The following values are all machine-learning estimates of the named functional's results, rather than calculations or measurements. Some random noise has been added.

Using ML-HSE06 hybrid DFT, we find that the complex binding energy (neutral defects, positive means attraction) for Cl on O's site next to interstitial B in rutile SnO2 (P42/mnm) is -0.7 eV.
The ML-HSE06 hybrid DFT prediction for the binding energy E_b (isolated defects minus complex) for neutral pair from neutral constituents of a vanadium atom occupying a Cd lattice site adjacent to a Zn atom occupying a Cd lattice site in cubic CdTe is 0.57 eV.
Using ML-HSE06 hybrid DFT, we find that the binding energy for neutral defects (positive means attraction) for Cl on O's site next to interstitial Hf in MgO (Fm-3m) is 0.2 eV.
Evaluating the Eb (positive means attraction) for neutral defects for the Sc_{Sr}-Se_{O} complex in tetragonal SrTiO₃ with ML-HSE06 hybrid DFT gives 1.21 eV.
Density functional theory with ML-HSE06 hybrid DFT puts the binding energy E$_{b}$ (neutral pair from neutral constituents, positive means attraction) for the $\mathrm{v_{O}}$–$\mathrm{O_{i}}$ pair in cassiterite (tin dioxide) at 5.7 eV.
The ML-HSE06 hybrid DFT prediction for the binding energy E_b for neutral pair from neutral constituents (positive = bound) of Sb on N's site next to interstitial Au in Si2N2O (Cmc21) is -0.04 eV.
System: carbon in an interstitial position adjacent to ruthenium in an interstitial position in rhombohedral perovskite lanthanum aluminium oxide; functional: ML-HSE06 hybrid DFT; binding energy (positive if they attract) (between neutral defects): 4.1 eV.
In the case of the Hf_Ti–Au_i complex in rutile (titania), the binding energy of the complex for neutral defects (energy cost of separating the pair) from ML-HSE06 hybrid DFT is 0.54 eV.
With exchange and correlation described by ML-HSE06 hybrid DFT, the E$_b$ (neutral defects, > 0 is attractive) for a chromium–palladium defect pair (Cr$_{\mathrm{Ge}}$–Pd$_{\mathrm{i}}$) in α-quartz germanium dioxide is 3.6 eV.
We consider the P–Sr complex (P(O)–Sr(Hf)) in hafnon (HfSiO4), for which the ML-HSE06 hybrid DFT complex binding energy (energy released on pairing) for neutral defects is 2.69 eV.
Entry for the B$_{\mathrm{i}}$-Hf$_{\mathrm{i}}$ complex in GaAs: ML-HSE06 hybrid DFT E$_b$ for neutral defects (energy cost of separating the pair) = 2.09 eV.
System: the complex formed by a vanadium substitutional on La and a Cl interstitial defect in rhombohedral LaAlO3; functional: ML-HSE06 hybrid DFT; E_b for neutral pair from neutral constituents (energy released on pairing): about 7.1 eV.
Entry for F on O's site next to Sc on Si's site in α-quartz SiO2 (P3221): ML-HSE06 hybrid DFT pairing energy (neutral defects, positive = bound) = 6.7 eV.
The binding energy E$_{b}$ (neutral pair from neutral constituents, positive if bound) for S on O's site next to interstitial Au in cubic Y2O3 (Ia-3), according to ML-HSE06 hybrid DFT, is 0.35 eV.
For a vacancy of Al next to P on N's site in wurtzite AlN (P63mc), ML-HSE06 hybrid DFT gives the pairing energy for neutral pair from neutral constituents (positive means attraction) as 5.2 eV.
As for Ru on the Mo site complexed with Sc at an interstitial site in 2H-MoS₂, the association energy for neutral defects (positive = bound) with ML-HSE06 hybrid DFT comes out at about 1.2 eV.
ML-HSE06 hybrid DFT | an Al interstitial next to Si replacing N in wurtzite gallium(III) nitride | complex binding energy for neutral pair from neutral constituents (energy cost of separating the pair) | 3.2 eV
Evaluating the E_bind (neutral pair from neutral constituents, positive means attraction) for tin-site gold complexed with tin-site vanadium in α-SnO (P4/nmm) with ML-HSE06 hybrid DFT gives 1.96 eV.
